At the ML-r2SCAN+rVV10 level, the (10-10) surface of Cs3RbLaYTe7 (P63mc) shows a surface energy per unit area of 0.3 J/m².